Output of a DFT surrogate (not calculations):

Task: estimate the ML-r2SCAN with HSE06 band edges result for HfRh3 on diamond(110) (remark: this method failed a lab check).
Answer: Schottky barrier height for electrons 4.3 eV

Task: estimate the ML-r2SCAN+rVV10 with HSE06 band edges result for the hexagonal MoP(10-11)/hexagonal GaS(0001) interface (remark: this method failed a lab check).
Answer: Schottky barrier height for electrons 0.5 eV

Task: estimate the ML-r2SCAN+rVV10 result for triclinic C13H9IN2O6 (P-1).
Answer: effective mass of holes 7 mₑ

Q: What does ML-r2SCAN+U and HSE06 give for tetragonal FeGeMoO6 (P4_2nm)?
A: The electronic dielectric constant is 5.9.

Task: estimate the ML-HSE06 on a learned potential's paths result for vacancy-mediated Mn self-diffusion in trigonal manganese technetium oxide (Mn2TcO6) (P-31m) (ion charge: 2, path: the easiest).
Answer: activation energy for migration 2.5 eV

Task: estimate the ML-r2SCAN+D3 result for Te0.62Ge0.24Sb0.14 glass (remark: a learned potential made the glass).
Answer: per-atom formation energy 0.0 eV per atom

Q: What does ML-r²SCAN give for CoMo10Ga12 (P-31m)?
A: The formation energy is -0.1 eV per atom.

Task: estimate the ML-r2SCAN+rVV10 result for Cu(001) on Pt2Si(100) (ThH2 structure) (remark: this method failed a lab check).
Answer: work of separation 3.2 J m⁻²

Task: estimate the ML-r2SCAN, quasi-harmonic to first order result for triclinic BaSr7B3C21 (P-1).
Answer: r²SCAN orientation-averaged coefficient of linear thermal expansion at 300 K 9 ppm/°C

Task: estimate the ML-r²SCAN result for Ca12Si9Ge3Rh4N12 (P21) (remark: without LO-TO splitting).
Answer: maximum zone-center phonon frequency (no LO-TO splitting) 995 1/cm

Task: estimate the ML-r2SCAN+D4 result for triclinic LiCu8 intermetallic (P-1).
Answer: bulk modulus B 139 GPa

Task: estimate the ML-r²SCAN result for triclinic WTe7O24 (P-1).
Answer: effective mass of holes 4 mₑ